Compound & Theory & Remark & Young's modulus [GPa] \\
\hline
a-Hf$_{23.8}$Al$_{7.9}$Y$_{7.9}$O$_{38}$N$_{22.3}$ & ML-r²SCAN+rVV10 & a learned potential made the glass & 148 \\